Surrogate-model predictions

Formula, Method, Remark, φBn [eV]
AuSn4 (110) deposited on Er2O2Se (0001), ML-r2SCAN+rVV10 with HSE06 band edges, this method failed a lab check; 4f levels left out, 1.54
LaZn (100) deposited on NaF (100), ML-r2SCAN+rVV10 with HSE06 band edges, this method failed a lab check, 2.32
Im-3m W(110) on P-3m1 CaMg2As2(0001), ML-r2SCAN+rVV10 with HSE06 band edges, this method failed a lab check, 0.43
"hexagonal NbN (10-12) deposited on Bi2MgO6 (100), lattice match 2", ML-r2SCAN+rVV10 with HSE06 band edges, this method failed a lab check, -1.04